Estimates, from a fitted model

Columns: ML-estimated formation enthalpy [eV/atom]; ML-estimated thermal conductivity κ [W/m·K]; ML-estimated highest optical phonon frequency [cm⁻¹]; ML-estimated Debye temperature θ_D [kelvin]; ML-estimated modulus of rigidity [GPa]
Pd3 W1: -0.07 32 230 337 98
K0.8Rb0.2NdF4 [No. 174]: -3.99 2.3 400 319 26.9
CaClI: -2.30 1.6 250 167 9.0
Cl1 Li3 O3 Ti1: -2.66 2.8 840 501 33.1
Co2 La4 Ni3: -0.24 4.6 210 179 16.2
Cd3 N2: 0.25 6.5 470 279 41.5
Dy2 O7 Pt2: -2.24 5.9 680 403 90
Br5 Cs3 Na2: -2.00 0.55 140 146 7.7
CrZn2: -0.04 18 240 357 48.4
Fe0.06Te0.94O1.909: -1.14 2.0 780 256 22.7
Ge3 Ir1: -0.11 9 260 291 54
F1 Zr1: -2.39 6.3 360 357 46.7
SbF5: -2.26 2.6 750 234 14.5
F4 Rb1 Y1: -3.99 2.5 430 306 22.7
Er1 S2: -1.93 2.6 380 305 49.0
Al2 Ba1 Er1 Nb1 O8: -3.40 1.5 950 438 54
Be4 Fe1: -0.15 46 710 892 117
Hf0.3Si0.7O2: -3.37 6.7 1200 547 66
Cu1 F4 Te1: -1.84 0.9 540 224 14.4
C2 Hf1: -0.48 28 1100 511 127
H2 O5 Si2: -2.42 3.9 2700 501 28.0
F8 I2 Na3 O4 Yb1: -2.38 1.1 780 264 17.7
CClP: 0.25 4.1 1600 158 4.09
Cl6 Cs2 Na1 Tc1: -1.79 0.75 320 175 9.7